Estimated by a model fitted to DFT

[ML-r²SCAN+rVV10] In(110) [I4/mmm]/Pd(100) [Fm-3m] interface: ideal work of separation = 3.5 J m-2
[ML-r²SCAN+rVV10] Mo3Si(110) [Pm-3n]/NaCl(110) [Fm-3m] interface (remark: this method failed a lab check: work of separation): ideal work of separation = 1 J m-2
[ML-r²SCAN+rVV10] Th3P4(110) [I-43d]/ThSe2(101) [Pnma] interface: ideal work of separation = 1.3 J m-2
[ML-r²SCAN+rVV10] GaS(0001) [P63/mmc]/MgF2(110) [P42/mnm] interface: ideal work of separation = 0.2 J m-2
[ML-r²SCAN+rVV10] Ga2AsP(100) [P-4m2] [zincblende (110)]/CdTe(110) [F-43m] interface: ideal work of separation = 0.4 J m-2
[ML-r²SCAN+rVV10] Pt2B(0001) [P63/mmc]/Ba2ZrS4(001) [I4/mmm] interface (remark: this method failed a lab check: work of separation): ideal work of separation = 1.4 J m-2
[ML-r²SCAN+rVV10] Ga(001) [Cmce]/KInTe2(100) [I4/mcm] interface (remark: this method failed a lab check: work of separation): ideal work of separation = 0.5 J m-2
[ML-r²SCAN+rVV10] Y(0001) on an orthorhombic perovskite-type LaInO3(001) substrate (remark: this method failed a lab check: a work of adhesion's change between two substrates): ideal work of separation = 4.1 J m-2
[ML-r²SCAN+rVV10] MoB2(10-11) [R-3m]/GaSb(110) [F-43m] interface (remark: this method failed a lab check: work of separation): ideal work of separation = 2.3 J m-2
[ML-r²SCAN+rVV10] Ni3S2(21-31) [R32]/Co(10-10) [P63/mmc] interface: ideal work of separation = 2.3 J m-2
[ML-r²SCAN+rVV10] CoSi2(110) [Fm-3m]/TiW(111) [Fd-3m] [bcc (111)] interface: ideal work of separation = 4.6 J m-2
[ML-r²SCAN+rVV10] LiPd(10-11) [P-6m2]/Ta2O5(100) [C2/c] interface (remark: this method failed a lab check: work of separation): ideal work of separation = 1.7 J m-2
[ML-r²SCAN+rVV10] Ni3B(001) [Pnma]/Mo5Si3(100) [I4/mcm] interface: ideal work of separation = 5.1 J m-2
[ML-r²SCAN+rVV10] TiSi(210) [Pnma]/CdAs2O6(10-10) [P-31m] interface (remark: this method failed a lab check: work of separation): ideal work of separation = 3.2 J m-2
[ML-r²SCAN+rVV10] Nb(110) [Im-3m]/La4Ti3O12(0001) [R-3] interface (remark: this method failed a lab check: work of separation): ideal work of separation = 1.5 J m-2
[ML-r²SCAN+rVV10] La(0001) [P63/mmc]/Re(0001) [P63/mmc] interface: ideal work of separation = 3.3 J m-2